Estimated by a model fitted to DFT

cubic Sr3SnO(100)/tetragonal TaO2(100) interface / ML-predicted r²SCAN+rVV10 / ideal work of separation 1.6 J m-2